## Ca$_{5}$H$_{2}$O$_{8}$Si$_{2}$ [P2$_{1}$/c, monoclinic]
ML-r2SCAN results
static permittivity: 12.4